## orthorhombic CCdTS (Pmn2₁)
ML-r2SCAN results
mean electron effective mass: 0.112 m_e

## BeSO4·4H2O (Cmce)
ML-r²SCAN+rVV10 results
mean electron effective mass: 0.55 m_e

## rhombohedral Cu(HSeO₄)₂ (R3̄)
ML-r2SCAN results
mean electron effective mass: 17.2 m_e

## monoclinic Te₂PH₃₂S₃₂O₆F₇ (Pm)
ML-r²SCAN+rVV10 results
mean electron effective mass: 3.9 m_e

## orthorhombic ordered Al₀.₅In₀.₅CuSe₀.₅S₁.₅ (Immm)
ML-r²SCAN+rVV10, without spin-orbit coupling, over all directions results
mean electron effective mass: 0.217 m_e

## Zn4CrMoH2O11 (F222)
ML-r2SCAN results
mean electron effective mass: 11.3 m_e

## ScGa3O6 (R3)
ML-r2SCAN results
mean electron effective mass: 0.34 m_e

## monoclinic Cs₃Cu₂Cl₅ (Cm)
ML-r²SCAN+rVV10 results
mean electron effective mass: 0.52 m_e

## triclinic C₁₆H₁₇ClS (P1̄)
ML-r²SCAN+rVV10 results
mean electron effective mass: 5.4 m_e

## hexagonal Cs₃B₆H₁₂I₄Cl (P6₃mc)
ML-r2SCAN results
mean electron effective mass: 1.31 m_e

## triclinic Cs₃Mn₃Nb₄O₁₆ (P1̄)
ML-r²SCAN+U results
mean electron effective mass: 8.9 m_e

## monoclinic RbLiGeSe₂ (C2/m)
ML-r²SCAN+rVV10 results
mean electron effective mass: 0.48 m_e

## K3YGe2O7 (P63/mmc)
ML-r2SCAN results
mean electron effective mass: 0.50 m_e

## orthorhombic KTlAg₂Cl₆ (Pbam)
ML-r²SCAN+rVV10 results
mean electron effective mass: 0.56 m_e

## tetragonal Cs₂SnBr₅Cl (I4mm)
ML-r²SCAN+rVV10 results
mean electron effective mass: 0.46 m_e

## KLiSnSe2 (C2/m)
ML-r²SCAN+rVV10 results
mean electron effective mass: 0.39 m_e

## monoclinic LiHoCdP₂ (P2/m)
ML-r²SCAN+rVV10 results
mean electron effective mass: 0.46 m_e

## LiTl3Te2 (C2/m)
ML-r²SCAN+rVV10 results
mean electron effective mass: 0.37 m_e

## monoclinic ScRhI₆ (C2)
ML-r²SCAN+rVV10 results
mean electron effective mass: 1.86 m_e

## orthorhombic Cs₅Na₂In₂P₅ (Pna2₁)
ML-r²SCAN+rVV10 results
mean electron effective mass: 0.99 m_e

## Y3BSb2Se9 (P1)
ML-r2SCAN results
mean electron effective mass: 1.07 m_e

## monoclinic sodium phosphate dibasic (P2₁)
ML-r2SCAN results
mean electron effective mass: 0.52 m_e

## triclinic C₁₁H₁₁BrSr₂Ge₂S (P1̄)
ML-r²SCAN+rVV10 results
mean electron effective mass: 1.65 m_e

## triclinic Ba₉GeP₄O₅ (P1̄)
ML-r²SCAN+rVV10 results
mean electron effective mass: 0.77 m_e

## triclinic LiScTlP₃O₁₁ (P1̄)
ML-r2SCAN results
mean electron effective mass: 1.03 m_e

## orthorhombic LaMgGaTe₅Se (Pnma)
ML-r²SCAN+rVV10 results
mean electron effective mass: 0.34 m_e

## La4N2Te3 (Pnna)
ML-r²SCAN+rVV10 results
mean electron effective mass: 0.90 m_e

## monoclinic RbAs₂F₁₁ (P2₁/c)
ML-r2SCAN results
mean electron effective mass: 1.04 m_e

## monoclinic RbHg₅Cl₁₁ (C2)
ML-r²SCAN+rVV10 results
mean electron effective mass: 0.56 m_e

## orthorhombic Rb₂AuLuS₄ (Pbcm)
ML-r²SCAN+rVV10 results
mean electron effective mass: 0.75 m_e

## monoclinic Bi₂CoPdO₅ (P2/m)
ML-r²SCAN+U results
mean electron effective mass: 0.68 m_e

## monoclinic CuFeSc₂O₆ (C2/m)
ML-r²SCAN+U+rVV10 results
mean electron effective mass: 2.15 m_e